Rh2Y4Si (R-3m)
functional: ML-DFT (r2SCAN)
shear modulus: 26.9 GPa

V2O5 (Pnma)
functional: ML-DFT (r2SCAN)
electronic permittivity: 4.77

crystalline VW electrode on a-ZrO2
functional: ML-DFT (r2SCAN)
remark: a learned potential made the glass
unrelaxed work of separation: 3.52 J/m²

GaNaSe2 (I4/mcm)
functional: ML-r²SCAN+rVV10
energy of formation: -0.98 eV/atom

Mn2V2TeO10 (P42/mnm)
functional: ML-hybrid DFT (HSE06)
estimated band gap: 2.12 eV

orthorhombic As2O5(100)/cubic YN(100) junction
functional: ML-r²SCAN+rVV10 with HSE06 band edges
valence offset (film less substrate): -3.12 eV

cubic RuAl(100) on top of cubic ZnS(100)
functional: ML-r²SCAN+rVV10 with HSE06 band edges
remark: this method failed a lab check
electron barrier: 1.62 eV

Ti2NaRbGeO6 (P-1)
functional: ML-hybrid DFT (HSE06)
remark: without LO-TO splitting
top optical phonon: 848 cm-1

75.8SiO2-24.2Sc2O3 glass (mol%)
functional: ML-DFT (r2SCAN)
remark: a learned potential made the glass
formation energy: -3.18 eV/atom

NpPb2Na3Se6 (C2/m)
functional: ML-r²SCAN+rVV10
shear modulus: 19.3 GPa

amorphous Hf65Ti20La8Nb7 oxide
functional: ML-r²SCAN+rVV10
remark: a learned potential made the glass
formation energy: -3.60 eV/atom

Mg2Mn3O7 (P-1)
functional: ML-r²SCAN+U
remark: without LO-TO splitting
top optical phonon: 678 cm-1

Ti2ScP3 (C2/m)
functional: ML-DFT (r2SCAN)
bulk modulus: 128 GPa

(101)-oriented La2OC surface (I41/amd)
functional: ML-r²SCAN+rVV10
work function: 2.14 eV

ZnTiO3(0001) (ilmenite structure)/CoAl(110) interface
functional: ML-r²SCAN+rVV10
remark: this method failed a lab check
work of separation: 1.19 J/m²

BaAl2O4 (Ama2)
functional: ML-DFT (r2SCAN)
static permittivity: 11.0

Be2TiMgBaP2O11 (P1), neutral missing O atom, O-rich
functional: ML-DFT (r2SCAN)
defect formation energy: 4.87 eV

amorphous Ga0.9Y0.1O1.5 on GaN
functional: ML-r²SCAN with hybrid band edges
remark: a learned potential made the glass; this method failed a lab check
electron barrier: 0.49 eV

(100)-oriented AgThRbPo3 surface (Cmc21)
functional: ML-DFT (r2SCAN)
surface energy: 0.31 J/m2

CdCuAgSiTe4 (I-4), Cd-site In
functional: ML-DD-RSH-CAM
remark: further charges may be stable
transition level above valence band (+1/0): 1.20 eV

MgNbSb3As4Au3 (R3m)
functional: ML-r²SCAN+rVV10
plasma frequency: 2.90 eV

BiLuO3 (C2/c), Li interstitial, in the growth limit that most favours this defect
functional: ML-r²SCAN with HSE06 band edges
remark: further charges may be stable
formation energy with Fermi level in mid gap: 0.68 eV

(010)-oriented Cd3O4 surface (C2/c)
functional: ML-r²SCAN+U+rVV10
ionization energy: 5.21 eV

BaMg6CdTe8 (P-43m), Cd and Mg on each other's sites, charge: 0
functional: ML-r²SCAN+rVV10
energy to exchange two nearby atoms: -0.19 eV